Estimates for ideal, clean interfaces

{"compound": "I-42d MgGeAs2 (110) on top of I4/m Ga2Te5 (101)", "method": "estimated r2SCAN+rVV10", "interface separation energy [J/m^2]": 0.9}
{"compound": "Pm-3m RuAl (111) on top of P-3m1 CaMg2Sb2 (10-11)", "method": "estimated r2SCAN+rVV10", "remark": "this method failed a lab check: work of separation", "interface separation energy [J/m^2]": 2.4}
{"compound": "R-3m Bi (01-15) on top of P4/mmm PdHg (110)", "method": "estimated r2SCAN+rVV10", "interface separation energy [J/m^2]": 1.1}
{"compound": "P63/mmc Ti3AlC2 (0001) on top of I-4 BPO4 (100)", "method": "estimated r2SCAN+rVV10", "remark": "this method failed a lab check: work of separation", "interface separation energy [J/m^2]": 1.9}
{"compound": "Im-3m Ra(110) on Fm-3m ThSe(100)", "method": "estimated r2SCAN+rVV10", "interface separation energy [J/m^2]": 0.6}
{"compound": "Ni(001) on C(001) (diamond structure)", "method": "estimated r2SCAN+rVV10", "remark": "this method failed its lab check", "work of interfacial separation per unit area [J/m^2]": 3.7}
{"compound": "P42/mnm TiO2 (100) on top of P-3m1 TiS2 (0001)", "method": "estimated r2SCAN+rVV10", "interface separation energy [J/m^2]": 0.3}
{"compound": "R-3c LaAlO3 (11-20) on top of I-42d CuInS2 (110)", "method": "estimated r2SCAN+rVV10", "interface separation energy [J/m^2]": 1.3}
{"compound": "Pmc21 AlGaN2 (010) [wurtzite (10-10)] on top of R-3m SrNiF6 (11-20)", "method": "estimated r2SCAN+rVV10", "interface separation energy [J/m^2]": 1.1}
{"compound": "P63/mmc Co(10-10) on Pm-3m YPt3(110)", "method": "estimated r2SCAN+rVV10", "interface separation energy [J/m^2]": 4.2}
{"compound": "I4/mmm MoSi2(110) on F-43m ZnS(111)B", "method": "estimated r2SCAN+rVV10", "remark": "this method failed a lab check: work of separation", "interface separation energy [J/m^2]": 1.1}
{"compound": "C2/m Sr2Ru3O10 (100) on top of Pnnm FeSe2 (001)", "method": "estimated r2SCAN+rVV10", "remark": "this method failed a lab check: work of separation", "interface separation energy [J/m^2]": 0.9}
{"compound": "C2/m NbSb2 (10-1) on top of Fd-3m LuIr2 (111)", "method": "estimated r2SCAN+rVV10", "interface separation energy [J/m^2]": 2.4}
{"compound": "I4/m Ti5Te4 (110) on top of P6/mmm YGa2 (0001)", "method": "estimated r2SCAN+rVV10", "interface separation energy [J/m^2]": 1.6}
{"compound": "Fm-3m RbBr(100) on P-43m Cu3TaS4(100)", "method": "estimated r2SCAN+rVV10", "interface separation energy [J/m^2]": 0.5}
{"compound": "Fm-3m Pd (111) on top of Pmmn Cu3Al (001)", "method": "estimated r2SCAN+rVV10", "interface separation energy [J/m^2]": 3.9}
{"compound": "P42/mnm ZnF2 (100) on top of P42/mnm ZnSb2O6 (100)", "method": "estimated r2SCAN+rVV10", "interface separation energy [J/m^2]": 2.2}
{"compound": "P4/mmm NbRu (101) on top of I41md NbP (001)", "method": "estimated r2SCAN+rVV10", "interface separation energy [J/m^2]": 4.4}
{"compound": "I4/mmm TiH2 (101) on top of Cmc21 Zn2PN3 (100)", "method": "estimated r2SCAN+rVV10", "remark": "this method failed a lab check: work of separation", "interface separation energy [J/m^2]": 1.5}
{"compound": "P-6m2 MoC(10-10) on Fd-3m Ge(110)", "method": "estimated r2SCAN+rVV10", "remark": "this method failed a lab check: work of separation", "interface separation energy [J/m^2]": 2.6}
{"compound": "P21 HfZrO4 (10-2) [ferroelectric hafnia (210)] on top of Pnma SnSe (100)", "method": "estimated r2SCAN+rVV10", "interface separation energy [J/m^2]": 0.7}
{"compound": "C2/m Pt3Si (10-1) on top of Cmcm Nb2B3 (010)", "method": "estimated r2SCAN+rVV10", "interface separation energy [J/m^2]": 4.5}
{"compound": "Pnma ZrPtGe (100) on top of Fd-3m Ge (100)", "method": "estimated r2SCAN+rVV10", "remark": "this method failed a lab check: work of separation", "interface separation energy [J/m^2]": 3.4}
{"compound": "Pm-3m KZnF3 (110) on top of P-4m2 AlInAs2 (100) [zincblende (110)]", "method": "estimated r2SCAN+rVV10", "interface separation energy [J/m^2]": 1.5}
{"compound": "P-3m1 NiTe2 (0001) on top of Fm-3m KBr (100)", "method": "estimated r2SCAN+rVV10", "remark": "this method failed a lab check: work of separation", "interface separation energy [J/m^2]": 0.2}
{"compound": "F-43m CdSe (100) on top of Imma Zn2SnO4 (001) [spinel (100)]", "method": "estimated r2SCAN+rVV10", "interface separation energy [J/m^2]": 1.2}
{"compound": "Pm-3n Mo3Ge (111) on top of P63/mmc Mg (10-10)", "method": "estimated r2SCAN+rVV10", "interface separation energy [J/m^2]": 2.6}
{"compound": "Pm-3m SrMg (110) on top of P63/mmc Mg (0001)", "method": "estimated r2SCAN+rVV10", "interface separation energy [J/m^2]": 1.2}
{"compound": "Pnma Co2Si(101) on P63/mmc Mg(0001)", "method": "estimated r2SCAN+rVV10", "interface separation energy [J/m^2]": 2.8}
{"compound": "Im-3m Ta (110) on top of P-3m1 CaCd2P2 (10-11)", "method": "estimated r2SCAN+rVV10", "remark": "this method failed a lab check: work of separation", "interface separation energy [J/m^2]": 2.6}
{"compound": "P6/mmm ScB2 (0001) on top of R-3 Y6WO12 (11-20)", "method": "estimated r2SCAN+rVV10", "remark": "this method failed a lab check: work of separation", "interface separation energy [J/m^2]": 1.6}
{"compound": "Im-3m V (100) on top of Pm-3n W (111)", "method": "estimated r2SCAN+rVV10", "interface separation energy [J/m^2]": 5.7}